These calculated values have been blurred a little, so none is exact

approximate HSE run on w-AlN, oxygen–vacancy complex (O(N)–V(Al)) finished: charge-state transition level (+1/0) referenced to the VBM = 0.94 eV
approximate HSE run on hexagonal GaN, sulfur–nitrogen complex (S(N)–N(i)) finished: charge-state transition level (+1/0) referenced to the VBM = 1.24 eV
approximate HSE run on monoclinic HfO2, magnesium–magnesium complex (Mg(Hf)–Mg(Hf)) (remark: the host may rearrange around Mg_Hf–Mg_Hf(+1); a lower state of Mg_Hf–Mg_Hf(+1) may be missing; the host may rearrange around Mg_Hf–Mg_Hf(0)) finished: charge-state transition level (+1/0) referenced to the VBM = 0.72 eV
approximate HSE run on quartz (SiO2) (P3_221), gallium–hydrogen complex (Ga(Si)–H(i)) finished: charge-state transition level (+1/0) referenced to the VBM = -0.31 eV
approximate HSE run on corundum (Al2O3), carbon–vacancy complex (C(Al)–V(O)) (remark: C_Al–v_O(-1) can rearrange into a lower defect; C_Al–v_O can rearrange into a lower defect) finished: charge-state transition level (+1/-1) referenced to the VBM = 4.49 eV
approximate HSE run on 2H-MoS2, tungsten–vacancy complex (W(Mo)–V(S)) finished: charge-state transition level (0/-1) referenced to the VBM = 1.03 eV
approximate HSE run on β-Si3N4, silicon-on-nitrogen antisite defect (Si(N)) finished: charge-state transition level (+1/-1) referenced to the VBM = 3.1 eV
approximate HSE run on 4H-SiC, phosphorus–vacancy complex (P(Si)–V(Si)) (remark: P_Si–v_Si can rearrange into a lower defect) finished: charge-state transition level (-1/-2) referenced to the VBM = 2.27 eV
approximate HSE run on zinc-blende GaAs (F-43m), Ga on As's site next to Si on As's site finished: charge-state transition level (0/-1) referenced to the VBM = 0.67 eV
approximate HSE run on α-quartz GeO2 (P3_121), yttrium incorporated on the germanium sublattice (Y(Ge)) (remark: Y_Ge can rearrange into a lower defect; the host may rearrange around Y_Ge(+1); the host may rearrange around Y_Ge(+2); a lower state of Y_Ge(+2) may be missing) finished: charge-state transition level (+2/+1) referenced to the VBM = 0.55 eV
approximate HSE run on diamond cubic Si (Fd-3m), platinum–carbon complex (Pt(Si)–C(i)) (remark: Pt_Si–C_i(0) can rearrange into a lower defect; the host may rearrange around Pt_Si–C_i(0); Pt_Si–C_i can rearrange into a lower defect) finished: charge-state transition level (+1/0) referenced to the VBM = 0.64 eV
approximate HSE run on B3 AlAs, silicon–silicon complex (Si(Al)–Si(Al)) finished: charge-state transition level (+2/0) referenced to the VBM = 2.09 eV